crystal	symmetry	functional	solar absorptance α<sub>s</sub> (opaque) [%]
Ti<sub>2</sub>ScPd	P4/mmm	ML-r2SCAN	39.7